Estimated by a model fitted to DFT

Crystal  Symmetry  Case  Functional  Result
cubic Sc₂O₃  Ia3̄  As_O–Ti_Sc center  ML-predicted HSE06  complex binding energy for As_O¹⁻ + Ti_Sc¹⁺ → (As_O-Ti_Sc)⁰ (isolated defects minus complex) 1.15 eV
4H-SiC  P6₃mc  B_C–Fᵢ center  surrogate HSE06  complex binding energy for B_C¹⁺ + Fᵢ¹⁺ → (B_C-Fᵢ)²⁺ (isolated defects minus complex) 2.4 eV
polar orthorhombic HfO₂  Pca2₁  Hᵢ–Niᵢ center  ML-estimated HSE06  complex binding energy for neutral defects (isolated defects minus complex) 1.34 eV
β-Ga₂O₃  C2/m  Ag_Ga–C_O center  ML-predicted HSE06  complex binding energy for Ag_Ga²⁻ + C_O⁰ → (Ag_Ga-C_O)²⁻ (isolated defects minus complex) 0.07 eV
wurtzite AlN  -  La_Al–O_N center  ML-predicted HSE06  complex binding energy for La_Al⁰ + O_N¹⁻ → (La_Al-O_N)¹⁻ (isolated defects minus complex) 1.22 eV
theta-Al2O3  C2/m  Ga on O's site next to interstitial Fe  surrogate HSE06  complex binding energy for Ga_O¹⁻ + Feᵢ¹⁺ → (Ga_O-Feᵢ)⁰ (isolated defects minus complex) 1.55 eV
C  Fd-3m  interstitial Li next to interstitial O  ML-HSE06  complex binding energy for n-type limit, E_F = E_c (isolated defects minus complex) 3.3 eV
hafnon (HfSiO₄)  -  As_O–W_Hf center  ML-HSE06  complex binding energy for E_F = E_v + E_g/2 (isolated defects minus complex) 1.73 eV
wurtzite ZnO  -  Na_Zn–Na_Zn center  ML-HSE06  complex binding energy for Na_Zn¹⁻ + Na_Zn¹⁻ + h⁺ → (Na_Zn-Na_Zn)¹⁻ (isolated defects minus complex) -0.07 eV
diamond cubic Si  Fd-3m  Se on Si's site next to interstitial H  ML-HSE06  complex binding energy for Se_Si¹⁺ + Hᵢ¹⁻ → (Se_Si-Hᵢ)⁰ (isolated defects minus complex) 1.42 eV
α-quartz SiO2  P3221  Li on Si's site next to Zr on Si's site  ML-HSE06  complex binding energy for Li_Si⁰ + Zr_Si⁰ → (Li_Si-Zr_Si)⁰ (isolated defects minus complex) 1.69 eV
rutile SnO₂  P4₂/mnm  Ni_Sn–Zn_Sn center  ML-predicted HSE06  complex binding energy for p-type limit, E_F = E_v (isolated defects minus complex) 0.59 eV
beta-Si₃N₄  -  V_N–V_Si center  ML-HSE06  complex binding energy for neutral defects (isolated defects minus complex) 5.27 eV
diamond-cubic Ge  Fd3̄m  Ga_Ge–Clᵢ center  ML-HSE06  complex binding energy for E_F = E_v + E_g/2 (isolated defects minus complex) 0.68 eV
rhombohedral LaAlO₃  R3̄c  C_O–Laᵢ center  estimated HSE06  complex binding energy for C_O²⁻ + Laᵢ²⁺ → (C_O-Laᵢ)⁰ (isolated defects minus complex) 1.6 eV
wurtzite GaN  P63mc  I on N's site next to Na on Ga's site  estimated HSE06  complex binding energy for I_N²⁺ + Na_Ga²⁻ → (I_N-Na_Ga)⁰ (isolated defects minus complex) 2.55 eV
zinc blende BN  -  Ga_B–Y_B center  ML-estimated HSE06  complex binding energy for Ga_B⁰ + Y_B⁰ → (Ga_B-Y_B)⁰ (isolated defects minus complex) -0.17 eV
zinc blende SiGe  -  Mn_Ge–Hᵢ center, ordered alloy  ML-estimated HSE06  complex binding energy for Mn_Ge⁰ + Hᵢ¹⁻ → (Mn_Ge-Hᵢ)¹⁻ (isolated defects minus complex) 0.59 eV
Si₂N₂O  Cmc2₁  Ge_Si–Re_Si center  ML-estimated HSE06  complex binding energy for E_F = E_v + E_g/2 (isolated defects minus complex) 0.13 eV
ZnTe  F-43m  O on Te's site next to interstitial C  ML-estimated HSE06  complex binding energy for O_Te⁰ + Cᵢ¹⁻ → (O_Te-Cᵢ)¹⁻ (isolated defects minus complex) 0.88 eV
alpha-quartz GeO₂  -  Cu_Ge–Cᵢ center  ML-HSE06  complex binding energy for Cu_Ge⁰ + Cᵢ²⁺ → (Cu_Ge-Cᵢ)²⁺ (isolated defects minus complex) 2.87 eV
2H-WS2  P63/mmc  Mo on W's site next to Mo on W's site  estimated HSE06  complex binding energy for Mo_W⁰ + Mo_W⁰ → (Mo_W-Mo_W)⁰ (isolated defects minus complex) -0.17 eV
CuAu-type InGaAs₂  -  C_As–Fe_Ga center, ordered alloy  ML-estimated HSE06  complex binding energy for neutral defects (isolated defects minus complex) 0.11 eV
cuprite (Cu₂O)  -  As_O–Cl_O center  ML-HSE06  complex binding energy for As_O¹⁻ + Cl_O¹⁺ → (As_O-Cl_O)⁰ (isolated defects minus complex) 0.48 eV
zinc blende GaAs  F4̄3m  S_As–Beᵢ center  ML-estimated HSE06  complex binding energy for S_As¹⁺ + Beᵢ⁰ → (S_As-Beᵢ)¹⁺ (isolated defects minus complex) 0.38 eV
InGaZnO₄  P2/m  Si_Ga–Oᵢ center, ordered alloy  ML-predicted HSE06  complex binding energy for E_F = E_v + E_g/2 (isolated defects minus complex) 0.21 eV
wurtzite BeO  -  Ta_Be–Nᵢ center  ML-predicted HSE06  complex binding energy for Ta_Be³⁺ + Nᵢ¹⁺ → (Ta_Be-Nᵢ)⁴⁺ (isolated defects minus complex) -2.26 eV
ceria (CeO₂)  -  Sb_Ce–V_Ce center  ML-predicted HSE06  complex binding energy for Sb_Ce¹⁺ + V_Ce⁴⁻ → (Sb_Ce-V_Ce)³⁻ (isolated defects minus complex) 1.02 eV
zinc blende ZnS  -  Ga_Zn–Naᵢ center  surrogate HSE06  complex binding energy for Ga_Zn¹⁻ + Naᵢ¹⁺ → (Ga_Zn-Naᵢ)⁰ (isolated defects minus complex) 0.72 eV
monoclinic ZrO₂  P2₁/c  Nb_Zr–S_O center  surrogate HSE06  complex binding energy for neutral defects (isolated defects minus complex) 0.31 eV
2H-MoS₂  P6₃/mmc  Zn_Mo–Cᵢ center  ML-HSE06  complex binding energy for Zn_Mo²⁻ + Cᵢ¹⁺ → (Zn_Mo-Cᵢ)¹⁻ (isolated defects minus complex) 2.69 eV
zinc-blende GaP  F-43m  Y on Ga's site next to Y on Ga's site  ML-estimated HSE06  complex binding energy for p-type limit, E_F = E_v (isolated defects minus complex) -0.11 eV